Neither calculated nor measured, every value below is a machine-learned model's estimate of what the named method would find. Some random noise has been added.

Within estimated r2SCAN, the segregation energy (best interface site versus semiconductor bulk, negative values favour pile-up) for the S_Si substitutional defect at the interface of SiGe3(001) with an overlayer of Al0.7Ca0.3O1.35 (remark: an idealized interface; a learned potential made the glass) comes to about -2.8 eV.
As for the V3Ge/Si(111) interface with a single Co interstitial (remark: an idealized interface), the interface segregation energy with estimated r2SCAN comes out at -2.6 eV.
System: an interface between Y0.8Ta0.2O1.7 and SiGe3(001) containing the Na interstitial (remark: an idealized interface; a learned potential made the glass); functional: estimated r2SCAN; segregation energy (dopant energy at the best interface site minus that inside the semiconductor): -2.7 eV.
Estimated r2SCAN | the Cl interstitial in the interfacial region of Ni3Ge/Si(110) (remark: an idealized interface) | best-site segregation energy (interface minus semiconductor interior) | about -1.7 eV
For Fe at an interstitial site at the boundary between Ge(110) and a film of Co (remark: an idealized interface), estimated r2SCAN gives the segregation energy (final minus initial energy as the dopant leaves the semiconductor interior for the best interface site) as -3.2 eV.
Within the estimated r2SCAN approximation, the bulk-to-interface segregation energy for a single N atom replacing Si in the interfacial region of ErBi (relaxed from COD 1539423)/Si(111) (remark: an idealized interface) takes the value -2.54 eV.
According to estimated r2SCAN, the segregation energy (energy change on moving the dopant from inside the semiconductor to its most stable interface site) for a single Co interstitial placed at the V3Ge (relaxed from COD 1538974)-on-Ge(110) interface (remark: an idealized interface) equals about -3.12 eV.
Within the estimated r2SCAN approximation, the segregation energy (minimum dopant energy over interface sites minus its energy within the semiconductor) for interstitial Zr located at the SiGe(001)/Cr3Si boundary (remark: an idealized interface) takes the value -3.1 eV.
Evaluating the dopant segregation energy for an extra Al atom between lattice sites at an interface site in the HfGe/Si(110) stack (remark: an idealized interface) with estimated r2SCAN gives -2.7 eV.
We report the estimated r2SCAN segregation energy (final minus initial energy as the dopant leaves the semiconductor interior for the best interface site) for Se substituting for Si at the interface of TiSe on Si(001) (remark: an idealized interface) as -2.09 eV.
For the segregation energy (minimum dopant energy over interface sites minus its energy within the semiconductor) for an interface between HfIr3 (relaxed from COD 1522740) and Si(111) containing the Li_i defect (remark: an idealized interface), the estimated r2SCAN value is -1.14 eV.
